| Formula | Symmetry | Case | Method | Remark | Result |
|---|---|---|---|---|---|
| monoclinic Mg3Te2I2 | C2/c | - | ML-r²SCAN+rVV10 | - | electron effective mass 0.4 m_e |
| RbC10NF14 | P-1 | - | ML-r²SCAN | - | shear modulus 4.6 GPa |
| tetragonal PbPr2S4 | I-42d | - | ML-r²SCAN+rVV10 | without LO-TO splitting | highest zone-center phonon 277 cm-1 |
| Rb2Mg2(SO4)3 | Pbcn | Se on O's site | ML-r²SCAN with HSE06 band edges | further charges may be stable | transition level above valence band (0/-1) 5.7 eV |